Approximate values from a learned model for possibly hypothetical materials (not calculations).

With ML-r2SCAN+rVV10 with HSE06 band edges, we obtain for Li substituting for Mg in Mg2ZnTe3 [Cc, no. 9] (remark: further charges may be stable) a transition level above valence band (0/-1) of 0.40 eV.
Calculations on vanadium substituting for S in strontium thioaluminate [Fddd, no. 70] with ML-hybrid DFT (HSE06) (remark: further charges may be stable) yield a transition level above valence band (0/-1) of 3.12 eV.
Calculations on Li substituting for N in H14C8N9 [Pnna, no. 52] with ML-r2SCAN with HSE06 band edges (remark: further charges may be stable) yield a transition level above valence band (0/-1) of 2.78 eV.
Calculations on Gd on Ca's site in Ca3(PO4)2 [R-3m] with ML-r2SCAN with HSE06 band edges (remark: further charges may be stable; 4f levels left out) yield a transition level above valence band (0/-1) of 6.74 eV.
With ML-DD-RSH-CAM, we obtain for an Al antisite on the Ge site in Al4GeSe7 [Pc, no. 7] (remark: further charges may be stable) a transition level above valence band (0/-1) of 2.61 eV.
Calculations on Sc substituting for Li in ordered Na0.5Li0.5InTe2 [P-1, no. 2] with ML-hybrid DFT (HSE06) (remark: further charges may be stable) yield a transition level above valence band (0/-1) of 2.04 eV.
With ML-r2SCAN+rVV10 with HSE06 band edges, we obtain for Sb substituting for Te in tungsten ditelluride [P63/mmc, no. 194] (remark: further charges may be stable) a transition level above valence band (0/-1) of 0.14 eV.
With ML-r2SCAN with HSE06 band edges, we obtain for the Li vacancy in Li3Mg2SbO6 [C2/m, no. 12] (remark: further charges may be stable) a transition level above valence band (0/-1) of 1.36 eV.
Calculations on Sc on Se's site in La2ScCrSe6 [P21/c] with ML-r2SCAN+rVV10 with HSE06 band edges (remark: further charges may be stable) yield a transition level above valence band (0/-1) of 1.20 eV.
Calculations on Li substituting for Sr in Sr2Bi2O2Se3 [C2/m, no. 12] with ML-r2SCAN with HSE06 band edges (remark: further charges may be stable) yield a transition level above valence band (0/-1) of 0.00 eV.
Calculations on Mg on Ga's site in Ga2S3 [Cc] with ML-r2SCAN with HSE06 band edges (remark: further charges may be stable) yield a transition level above valence band (0/-1) of 0.81 eV.
With ML-DD-RSH-CAM, we obtain for Li substituting for Zn in ordered Cd0.5Zn0.5Se0.5S0.5 [R3m, no. 160] (remark: further charges may be stable) a transition level above valence band (0/-1) of 0.17 eV.
Calculations on N substituting for O in BaBi2B4O10 [P21/c, no. 14] with ML-hybrid DFT (HSE06) (remark: further charges may be stable) yield a transition level above valence band (0/-1) of 1.74 eV.
Calculations on N substituting for O in scheelite zirconium germanate with ML-r2SCAN with HSE06 band edges (remark: further charges may be stable) yield a transition level above valence band (0/-1) of 2.37 eV.
With ML-DD-RSH-CAM, we obtain for the S vacancy in YCuOS [P4/nmm, no. 129] (remark: further charges may be stable) a transition level above valence band (0/-1) of 3.10 eV.
Calculations on C on N's site in SrMg3GeN4 [I41/a] with ML-r2SCAN with HSE06 band edges (remark: further charges may be stable) yield a transition level above valence band (0/-1) of 1.59 eV.
With ML-hybrid DFT (HSE06), we obtain for O substituting for S in ordered CaSe0.2S0.8 [C2/m, no. 12] (remark: further charges may be stable) a transition level above valence band (0/-1) of 3.70 eV.
With ML-hybrid DFT (HSE06), we obtain for Li on Ca's site in CaCu2S2 [P-3m1] (remark: further charges may be stable) a transition level above valence band (0/-1) of 0.02 eV.
Calculations on N substituting for O in tin dioxide [P42/mnm, no. 136] with ML-r2SCAN with HSE06 band edges (remark: further charges may be stable) yield a transition level above valence band (0/-1) of 2.54 eV.
With ML-hybrid DFT (HSE06), we obtain for the Se vacancy in CaMnSe2 [R-3m, no. 166] (remark: further charges may be stable) a transition level above valence band (0/-1) of 2.55 eV.
With ML-r2SCAN+rVV10 with HSE06 band edges, we obtain for Pd substituting for Mo in molybdenum trioxide [P21/m, no. 11] (remark: further charges may be stable) a transition level above valence band (0/-1) of 2.12 eV.
Calculations on O vacancy in Cd2O3 [I-4] with ML-hybrid DFT (HSE06) (remark: further charges may be stable) yield a transition level above valence band (0/-1) of 1.50 eV.
With ML-DD-RSH-CAM, we obtain for Ag substituting for Ca in calcium sulfite [P21/m, no. 11] (remark: further charges may be stable) a transition level above valence band (0/-1) of 2.51 eV.
Calculations on N on Se's site in Cs2Al2SSe3 [C2] with ML-r2SCAN+rVV10 with HSE06 band edges (remark: further charges may be stable) yield a transition level above valence band (0/-1) of 1.36 eV.